To the reader: each result here is what a machine-learned model estimates the named functional would give, not a calculation or measurement. Some random noise has been added.

Using ML-predicted r²SCAN, we find that the segregation energy (energy change on moving the dopant from inside the semiconductor to its most stable interface site) for substitutional Sb at the interface of Rh₂Si on Si(111) (remark: an idealized interface) is -1.0 eV.
Estimated segregation energy per dopant atom for an interface between C₄₉-TiSi₂ and Ge(111) containing Al on a host lattice site (remark: an idealized interface) (ML-predicted r²SCAN): -0.4 eV.
Question: For interstitial Cl where FeB₄ meets SiGe(100) (remark: an idealized interface), what is the interfacial segregation energy (energy at the preferred interface site, taking the semiconductor interior as zero) in ML-predicted r²SCAN? Answer: about -2.3 eV.
The ML-predicted r²SCAN data give the segregation energy (final minus initial energy as the dopant leaves the semiconductor interior for the best interface site) for substitutional Al at the boundary between SiGe(100) and a film of La₀.₉Ga₀.₁O₁.₅ (remark: an idealized interface; a learned potential made the glass) as -0.37 eV.
The ML-predicted r²SCAN number for the segregation energy (negative when the best interface site is more stable than a site inside the semiconductor) of a single Cl interstitial at an interface site in the Ca₅Ge₃ (relaxed from COD 1525750)/Si(110) stack (remark: an idealized interface) is -6.6 eV.
The segregation energy (energy change on moving the dopant from inside the semiconductor to its most stable interface site) obtained with ML-predicted r²SCAN for ZrN₀.₁₉O₁.₇₁ on SiGe₃(001) with substitutional C on the Si site at the interface (remark: an idealized interface; a learned potential made the glass) is -1.08 eV.
Turning to an interface between Ti₂N (relaxed from COD 1100031) and Si(100) containing B occupying one Si site (remark: an idealized interface), the ML-predicted r²SCAN segregation energy per dopant atom amounts to about -1.05 eV.
The ML-predicted r²SCAN functional places the solute segregation energy (energy with the dopant at its preferred interface site less that with it in the semiconductor) for an interstitial Al atom at the interface that Si(100) forms with Ta₀.₆Si₀.₄O₂.₃ (remark: an idealized interface; a learned potential made the glass) at -3.7 eV.
Entry for the YIn/Si(111) heterointerface hosting O at an interstitial site (remark: an idealized interface): ML-predicted r²SCAN interface segregation energy (referenced to the dopant inside the semiconductor, negative if the best interface site attracts it) = -2.1 eV.
With ML-predicted r²SCAN, the segregation energy (negative when the best interface site is more stable than a site inside the semiconductor) for the Pt_i defect at the Ni (fcc)/Si(100) interface (remark: an idealized interface) is about -2.41 eV.
For a single F interstitial at the buried interface of NiGe-covered Si(100) (remark: an idealized interface), ML-predicted r²SCAN gives the segregation energy (energy change on moving the dopant from inside the semiconductor to its most stable interface site) as -1.4 eV.
For one Na atom in an interstitial position at the plane of contact between ZrSi₂ and Si(110) (remark: an idealized interface), ML-predicted r²SCAN gives the dopant segregation energy as -1.7 eV.
When P on a host lattice site at the interface between Ni₂Ge (Co2Si type) and Ge(100) (remark: an idealized interface) is treated with ML-predicted r²SCAN, the segregation energy per atom (most stable interface position minus a position inside the semiconductor) is -1.1 eV.
If you need the segregation energy (energy change on moving the dopant from inside the semiconductor to its most stable interface site) for As at a site normally held by Si at the interface of PdSi on SiGe(110) (remark: an idealized interface), ML-predicted r²SCAN gives -1.4 eV.
Next is the S_i defect at the interface between Ir and Si(110) (remark: an idealized interface), where ML-predicted r²SCAN puts the segregation energy (minimum dopant energy over interface sites minus its energy within the semiconductor) at -0.3 eV.
Turning to Zn at a site normally held by Si at the boundary between Si(110) and a film of Hf₂Au (relaxed from COD 1510176) (remark: an idealized interface), the ML-predicted r²SCAN interfacial segregation energy (energy at the preferred interface site, taking the semiconductor interior as zero) amounts to -1.65 eV.
In the case of an extra Cr atom between lattice sites at the interface of Si(111) with an overlayer of PdCu₃ (remark: an idealized interface), the interfacial segregation energy from ML-predicted r²SCAN is -1.52 eV.
With the ML-predicted r²SCAN functional, the interfacial dopant segregation energy for the C-on-Si substitution at the junction of Ni₃Sn₄ (relaxed from COD 2106093) and Si(111) (remark: an idealized interface) works out to -0.69 eV.
